Estimates from a network trained on simulations for materials that may not exist

With ML-r²SCAN, we obtain for Gd4Cr4HfO20 (space group I41/amd) an elastic shear modulus of 39.6 GPa.
With ML-GGA-PBEsol, we obtain for Li2NiZnH6 (space group Fm-3m) an elastic shear modulus of 41.8 GPa.
With ML-r²SCAN, we obtain for La27Al2Co9Pt6 (space group P-6m2) an elastic shear modulus of 14.2 GPa.
Calculations on ZrTa2B4 (space group Immm) with ML-r²SCAN yield an elastic shear modulus of 234 GPa.
With ML-r²SCAN, we obtain for Ba3Bi(BO3)3 (space group R-3) an elastic shear modulus of 31.1 GPa.
With ML-r2SCAN+rVV10, we obtain for BaAg2SiS4 (space group I222) an elastic shear modulus of 19.8 GPa.
With ML-r²SCAN, we obtain for Ti3Ni4Nb2 (space group R-3m) an elastic shear modulus of 66 GPa.
Calculations on Ti8Ge2Sb24As22N9 (space group P1) with ML-GGA-PBEsol yield an elastic shear modulus of 20.1 GPa.
With ML-r²SCAN, we obtain for FeTc9N7 (space group P213) an elastic shear modulus of 128 GPa.
Calculations on MgHgO2 (space group R-3m) with ML-r2SCAN+rVV10 yield an elastic shear modulus of 28.9 GPa.
Calculations on Sr2CuO2Br2 (space group I4/mmm) with ML-r2SCAN+rVV10 yield an elastic shear modulus of 32.5 GPa.
With ML-r²SCAN, we obtain for IrPtSn4 (space group P4/mmm) an elastic shear modulus of 36.4 GPa.